Estimated by a model fitted to DFT

Crystal & Functional & Work of separation [J/m²] \\
\hline
I4/mmm NbGa3(101) on R-3c Ni3C(01-12) & ML-predicted r2SCAN+rVV10 & 4.07 \\